At the ML-r2SCAN+U level, the (1̄11) surface plane of triclinic CoNi₂(PO₄)₂ in P1̄, no. 2 shows an E_surf of 0.73 J/m². At the ML-r2SCAN level, the (201) surface plane of orthorhombic SrPt in Pnma, no. 62 shows an E_surf of 0.76 J/m². According to ML-r2SCAN, the (001) surface plane of monoclinic CuGa₃O₆ in P2/m, no. 10 has an E_surf of 0.75 J/m². According to ML-r2SCAN, the (100) surface plane of tetragonal Ti₃TaFe₂ in P4/mmm, no. 123 has an E_surf of 2.50 J/m².